Estimates for ideal, clean interfaces

- hexagonal CdS(112̄0) with a β-W(110) overlayer: ML-estimated r2SCAN+rVV10 (remark: this method failed a lab check: work of separation) work of separation 2.33 J/m²
- Ru₅Si₃(100) with a NbAu₂(112̄0) overlayer: ML-estimated r2SCAN+rVV10 work of separation 4 J/m²
- bcc W(110) with a CrO₂(101) overlayer: ML-estimated r2SCAN+rVV10 work of separation 3.65 J/m²
- ZrS₂(0001) with a BaAgP(101̄0) overlayer: ML-estimated r2SCAN+rVV10 work of separation 0.55 J/m²